Machine-learning estimates, not calculations

Formula & Case & Functional & Binding energy at E_F = the valence band's top [eV] \\
\hline
2H-WS2 & vacancy of W next to interstitial K & surrogate HSE06 & 0.8 \\